Properties predicted by machine learning for materials that may not exist:

1. monoclinic CaLaMnRuO6 [#7]: ML-r2SCAN+U (remark: without LO-TO splitting) highest Γ-point phonon frequency 660 1/cm